These calculated values have been blurred a little, so none is exact

[approximate HSE06 hybrid DFT] m-hafnia, Y–Cu complex (Y_Hf–Cuᵢ): binding energy for neutral defects (> 0 is attractive) = 4.56 eV
[approximate HSE06 hybrid DFT] alpha-quartz silicon dioxide (P3₂21, #154), As–As complex (As_Si–As_Si) (remark: the host may rearrange around As_Si–As_Si(-2)): binding energy for As_Si′ + As_Si′ ⇌ (As_Si–As_Si)′′ (> 0 is attractive) = 0.57 eV
[approximate HSE06 hybrid DFT] β-Ga2O3 (C2/m), C on O's site next to Ca on Ga's site (remark: the host may rearrange around C_O–Ca_Ga(+1); the host may rearrange around C_O(+2)): binding energy for C_O•• + Ca_Ga′ ⇌ (C_O–Ca_Ga)• (> 0 is attractive) = 1.66 eV
[approximate HSE06 hybrid DFT] 4H-SiC (P63mc), vacancy of Si next to interstitial H (remark: v_Si–H_i can rearrange into a lower defect; v_Si can rearrange into a lower defect): binding energy for Fermi level at the valence band maximum (> 0 is attractive) = 2.86 eV